Note: every value here is a machine-learned estimate of the named method's result; none was calculated or measured. Some random noise has been added.

The predicted segregation energy (dopant energy at the best interface site minus that inside the semiconductor) for a single zinc atom replacing Si at the SiGe(110) face beneath a layer of yttrium monosilicide (CrB type) (remark: an idealized interface), using ML-r²SCAN, is -1.3 eV.
As for the Al_Si substitutional defect at the boundary between silicon(100) and a film of lithium (bcc) (remark: an idealized interface), the segregation energy (dopant energy at the best interface site minus that inside the semiconductor) with ML-r²SCAN comes out at about -1.39 eV.
The value we adopt for the ML-HSE06 binding energy (positive if they attract) (between neutral defects) of a zinc–vacancy defect pair (Zn(Si)–V(Si)) in quartz (SiO₂) (P3₂21) is 2.5 eV.
Turning to tungsten(110)/niobium monoxide-type niobium monoxide (110) with phosphorus at an areal density of 13.0 nm^-2 between film and substrate (remark: this method has passed no lab check, and failed one on pairs that react), the ML-r2SCAN+rVV10 work of adhesion (energy per area to part the interface into relaxed surfaces, leaving the impurity where the energy is lower) amounts to 3.02 J/m2.
The ML-r2SCAN+rVV10 result for the impurity-modified work of separation of aluminum(111) bonded to Zr-terminated aluminium diboride-type zirconium diboride (0001) with magnesium at an areal density of 6.6 nm^-2 in between (remark: this method has passed no lab check, and failed one on pairs that react) is 2.37 J/m2.
We consider v_La-Co_i in rhombohedral perovskite LaAlO3, for which the ML-HSE06 E_bind (positive means attraction) for neutral pair from neutral constituents is 6.2 eV.
Using ML-r²SCAN, we find that the interfacial segregation energy for an interface between tungsten digermanide and silicon(111) containing a single lithium interstitial (remark: an idealized interface) is -0.33 eV.
For the C-Pt pair (C_O–Ptᵢ) in tetragonal GeO₂, the ML-HSE06 binding energy (positive if they attract) (between neutral defects) is 4.7 eV.
The entry for the tin(100)/Ti-terminated Mn5Si3-type pentatitanium trisilicide (0001) interface after the addition of chlorine at a dose of 1.4e15 cm^-2 (remark: this method has passed no lab check, and failed one on pairs that react) records the ML-r2SCAN+rVV10 film-substrate work of separation (including relaxation, with the impurity remaining on the surface where it is more stable) as about 0.6 J/m2.
For a system consisting of the (Ag(i)–Sc(i)) defect complex in o-hafnium oxide (Pca2_1), the ML-HSE06 pairing energy (neutral pair from neutral constituents, energy cost of separating the pair) is 0.5 eV.
